About these data: all values are estimated by a machine-learned model of the named method and are neither calculated nor measured. Some random noise has been added.

What does surrogate hybrid DFT (HSE06) give for the binding energy (positive if they attract) (between neutral defects) of a pair made of Mo substituting for B and Cl in an interstitial position in BN (F4̄3m, No. 216)? about 0.96 eV.
For a system consisting of interstitial Ag next to interstitial vanadium in ZnTe (F-43m), the surrogate hybrid DFT (HSE06) pairing energy (positive means attraction) for neutral defects is 0.6 eV.
For reference, the surrogate hybrid DFT (HSE06) pair binding energy (neutral defects, positive if bound) for a substitutional P impurity at the O site paired with interstitial Mo (P_O–Mo_i) in m-HfO2 is 3.7 eV.
The complex binding energy for neutral pair from neutral constituents (energy cost of separating the pair) obtained with surrogate hybrid DFT (HSE06) for the complex formed by Ge substituting for B and Si substituting for B (Ge_B–Si_B) in h-boron nitride (P63/mmc, #194) is 1.7 eV.
Our surrogate hybrid DFT (HSE06) estimate of the E_bind (neutral pair from neutral constituents, positive means attraction) for a cobalt interstitial defect next to a phosphorus dopant on a nitrogen site in sinoite (disilicon dinitride oxide) is 1.64 eV.
Note on the (Vac_S–Ti_W) defect complex in 2H-WS2: binding energy (positive if they attract) (between neutral defects) with surrogate hybrid DFT (HSE06) is about 0.9 eV.
This section concerns the Fe-S pair (Fe_i–S_N) in wurtzite AlN, whose binding energy of the complex (positive = bound) for neutral pair from neutral constituents in surrogate hybrid DFT (HSE06) is about 0.3 eV.
According to surrogate hybrid DFT (HSE06), the association energy for neutral pair from neutral constituents (positive means attraction) for a complex of an arsenic substitutional on oxygen and an indium substitutional on lanthanum in hexagonal lanthanum(III) oxide (#164) equals 0.7 eV.
At the surrogate hybrid DFT (HSE06) level, the neutral complex binding energy for a pair of adjacent defects in ML WSe₂ comprising one chlorine atom in place of a host Se atom and an adsorbed scandium atom is 3.2 eV.
Using surrogate hybrid DFT (HSE06), we find that the binding energy (positive if they attract) (between neutral defects) for Ni on W's site next to Si on Se's site in 2H-WSe2 (P63/mmc) is 1.7 eV.
The binding energy (positive if they attract) (between neutral defects) that surrogate hybrid DFT (HSE06) assigns to the complex formed by a substitutional fluorine impurity at the nitrogen site and a substitutional selenium impurity at the nitrogen site in gallium nitride is about 0.18 eV.
With the surrogate hybrid DFT (HSE06) functional, the association energy (energy released on pairing, with all species neutral) for the chromium adatom taken up by a vacancy on the Se sublattice in ML MoSe₂ works out to 2.0 eV.
In the case of the Sr_Sn–Pt_i pair in α-tin(II) oxide (P4/nmm), the pairing energy (positive = bound) for neutral pair from neutral constituents from surrogate hybrid DFT (HSE06) is about 0.6 eV.
Result for a pair made of an interstitial Ru atom and Co at the Ge position in rutile germania, surrogate hybrid DFT (HSE06) level, binding energy of the complex for neutral defects (energy released on pairing): about 3.69 eV.
In the surrogate hybrid DFT (HSE06) description of Nb_Si–B_i in disilicon dinitride oxide (Si2N2O) (Cmc2_1), the binding energy for neutral pair from neutral constituents (energy cost of separating the pair) is 1.7 eV.
With the surrogate hybrid DFT (HSE06) functional, the pairing energy (energy cost of separating the pair) for neutral pair from neutral constituents for the (Si_O + Cd_Hf) complex in HfZrO4 (Pc, No. 7, ordered alloy) works out to 3.6 eV.
Density functional theory with surrogate hybrid DFT (HSE06) puts the binding energy of the complex for neutral defects (positive = bound) for the Na-Ta pair (Na_i–Ta_i) in boron nitride (F-43m) at 3.9 eV.
